Estimated by a model fitted to DFT

surrogate r2SCAN+rVV10 run on P-3m1 Co2AlSi2(11-20) on P6422 TaSi2(10-10) finished: interfacial work of separation = 3.44 J/m²